crystal	symmetry	system	theory	remark	result
two-layer TiSiTe slab	-	-	ML-r²SCAN+rVV10	this method failed a lab check	work of separation 0.459 J/m²
W5Si3(101) on SrMg2As2(0001)	-	-	ML-r²SCAN+rVV10 with HSE06 band edges	this method failed a lab check	electron barrier 0.63 eV
Dy2O3(110)/CaFe2O4-type BaGd2O4(100) heterostructure	-	-	ML-r²SCAN+rVV10 with HSE06 band edges	4f levels left out	valence offset (film less substrate) -0.55 eV
Ta	Im-3m	dilute Al solute	ML-r2SCAN	-	heat of solution from its element -0.41 eV
Ga2Au4HfY	P-6m2	-	ML-r2SCAN	-	predicted band gap 0.00 eV
amorphous 56.4MgO–33.1TiO2–10.5Y2O3 (mol%)	-	-	ML-r²SCAN+rVV10	a learned potential made the glass	Young's modulus 121 GPa
Co2FeAl(100)/LaNbO4(110) interface	-	-	ML-r²SCAN+rVV10	this method failed a lab check	work of separation 1.22 J/m²
AuTi2C	R-3m	-	ML-PBEsol	-	bulk modulus 179 GPa
GaIn2AuN4	I-4	-	ML-r²SCAN+rVV10, quasi-harmonic to first order	-	mean linear thermal expansion at 300 K by r2SCAN 4.4 10⁻⁶/K
V3N2	R-3c	-	ML-r²SCAN+rVV10	-	predicted band gap 0.00 eV
LaSbO4 (lanthanum orthoantimonate)	P21/c	paired Sb-on-La and La-on-Sb antisites, charge: 0	ML-r2SCAN	-	energy to exchange two nearby atoms 2.98 eV
Cs2PbC14Bi6	P-3	(10-12) surface	ML-r2SCAN	-	work function 3.36 eV
Cu2NbTa4Se2	I4/mmm	-	ML-rev-vdW-DF2	-	formation energy -0.29 eV/atom
CsEr3As	Pnma	(001)-oriented surface	ML-r2SCAN	-	surface energy 0.34 J/m2
Zn3AgMg	P21/m	(011)-oriented surface	ML-r2SCAN	-	work function 4.11 eV
amorphous As19Ge19S62	-	-	an ML model of a learned potential	-	density 2.70 g/cm³
Pna21 MgSiN2(010) on I-4 ZnGa2S4(100)	-	-	ML-r²SCAN+rVV10	this method failed a lab check	work of separation 0.50 J/m²
Al3Cu26PtY6	P-4m2	(101)-oriented surface	ML-r2SCAN	-	surface energy 1.53 J/m2
Mg3(PO4)2	R-3m	interstitial O	ML-HSE06	further charges may be stable	transition level above valence band (+1/0) 1.21 eV
PdGa–AlN(10-10) interface	-	-	ML-r²SCAN with HSE06 band edges	this method failed a lab check	electron barrier 2.95 eV
B2Po2O7	C2/m	-	ML-HSE06	-	static dielectric constant 31.5
Ga2Tl3NiY3	Imm2	-	ML-r2SCAN	-	plasma frequency 2.50 eV
AlSc3O6	R-3	vanadium atom occupying a scandium lattice site	ML-r²SCAN with HSE06 band edges	further charges may be stable	transition level above valence band (0/-1) 4.64 eV
amorphous Fe71Co13Ta5P11	-	-	ML-r2SCAN	a learned potential made the glass	density 8.22 g/cm³